These notes report only estimates from a machine-learned model of what the named methods would give, not calculations or measurements. Some random noise has been added.

The entry for a defect pair in germanium with a single Cd atom replacing Ge next to substitutional Te on the Ge site records the ML-predicted HSE06 binding energy (separated minus paired, all defects neutral) as about 2.2 eV.
What does ML-predicted HSE06 give for the binding energy (cost of moving the two defects far apart, all species neutral) of an interstitial Cl atom with a substitutional Sc atom as its nearest neighbour in silicon? about 2.65 eV.
Checked the ML-predicted HSE06 total complex binding energy (summed formation energies of the neutral constituents minus that of the neutral cluster) for a vacant site bordered by two In and two Bi in substitutional positions in Si (Fd-3m) and got 7.2 eV.
Within ML-predicted HSE06, the trapping energy (energy released when the neutral cluster binds one more neutral interstitial) for the complex formed when the Sc interstitial joins a cluster of three Se substituted next to a vacancy in Si (Fd-3m) comes to 1.6 eV.
ML-predicted HSE06 puts the defect-pair binding energy (all species neutral, positive for attraction) for an extra Au atom between lattice sites paired with a single Cl interstitial at nearest-neighbour distance in germanium at 1.1 eV.
[ML-predicted HSE06] The interstitial binding energy (relative to the existing neutral cluster and a distant neutral interstitial, positive if bound) for a cluster of three As substituted next to a vacancy in Ge (Fd-3m) after capturing interstitial vanadium is 2.7 eV.
Result for one Be atom in place of a host Si atom immediately neighbouring one Pd atom in an interstitial position in silicon, ML-predicted HSE06 level, neutral binding energy (referenced to the two isolated neutral defects, positive if pairing is favoured): about 2.23 eV.
Result for an extra Nb atom between lattice sites and the Ru_i defect side by side in SiGe, ordered as zinc blende (the real alloy is random), ML-predicted HSE06 level, neutral-state binding energy: 1.14 eV.
Question: For the Zr_Ge substitutional defect adjacent to Ba substituting for Ge in Ge (Fd-3m) (remark: all defects neutral), what is the defect-pair binding energy in ML-predicted HSE06? Answer: about 2.32 eV.
Density functional theory with ML-predicted HSE06 puts the vacancy-dopant cluster binding energy (amount by which the neutral cluster lies below all its isolated neutral parts) for a vacancy whose nearest neighbours include one In and two As in Si at 5.2 eV.
The ML-predicted HSE06 data give the complex binding energy (sum of the two neutral formation energies minus that of the neutral pair) for one N atom in an interstitial position directly beside a substitutional Ni atom in germanium as 1.6 eV.
In ML-predicted HSE06, the defect-pair binding energy associated with the 1NN complex of substitutional Li on the Ge site with a single N interstitial in germanium (remark: all defects neutral) is 1.9 eV.
The neutral-state binding energy for H on the Ge sublattice immediately neighbouring one Hf atom in an interstitial position in SiGe, ordered as zinc blende (the real alloy is random), according to ML-predicted HSE06, is about 3.13 eV.
The stepwise interstitial binding energy that ML-predicted HSE06 assigns to a single Zn interstitial added to the vacancy-dopant cluster Be3V in Si (Fd-3m) (remark: all defects neutral) is 3.5 eV.
